# A fitted model's guesses for known or invented materials (not first-principles results)

According to ML-r2SCAN+rVV10, a BaSrAu(10-10) slab (space group P3m1) has a specific surface energy of 0.5 J/m².